| Compound | Theory | Remark | Work of separation [J/m²] |
|---|---|---|---|
| I41/amd Sn(100) on P213 CoSi(110) | ML-r²SCAN+rVV10 | this method failed a lab check | 1.76 |